| Compound | Theory | Remark | Density ρ [g/cm³] |
|---|---|---|---|
| amorphous Zn49W23Si23Ge5 oxide | ML-r²SCAN+rVV10 | a learned potential made the glass | 5.0 |
| amorphous germanium-arsenic-tellurium (26 at.% Ge, 49 at.% As and 25 at.% Te) | ML-r²SCAN+rVV10 | a learned potential made the glass | 5.1 |
| amorphous K₃₄.₆Sr₂₄O₄₁.₃ | ML-r²SCAN+rVV10 | a learned potential made the glass | 3.6 |
| amorphous Sn₁₅.₁Zn₁₃.₅Ga₉.₅In₁.₆O₆₀.₃ | ML-r²SCAN+rVV10 | a learned potential made the glass | 6.1 |
| amorphous P₁₆Si₁₄.₇O₆₉.₃ | ML-r²SCAN+rVV10 | a learned potential made the glass | 2.4 |
| amorphous Si₂₈.₃Al₁₅.₂O₁₀.₇N₄₅.₈ | ML-r²SCAN+rVV10 | a learned potential made the glass | 3.0 |
| amorphous Sn₂₆.₆Mg₆.₄Zr₂.₅O₆₄.₅ | ML-r²SCAN+rVV10 | a learned potential made the glass | 6.1 |
| amorphous cobalt-aluminum-niobium (90 at.% Co, 6 at.% Al and 4 at.% Nb) | ML-r²SCAN | a learned potential made the glass | 8.5 |
| amorphous silver-selenium-sulfur (8 at.% Ag, 40 at.% Se and 52 at.% S) | ML-r²SCAN+rVV10 | a learned potential made the glass | 3.6 |
| amorphous Si₁₈.₆B₁₁.₄P₄.₅O₆₅.₅ | ML-r²SCAN+rVV10 | a learned potential made the glass | 2.1 |
| amorphous Al₁₆.₉Hf₁₁.₇La₉O₆₂.₃ | ML-r²SCAN+rVV10 | a learned potential made the glass | 6.2 |
| amorphous germanium-tellurium-selenium (23 at.% Ge, 53 at.% Te and 24 at.% Se) | ML-r²SCAN+rVV10 | a learned potential made the glass | 5.0 |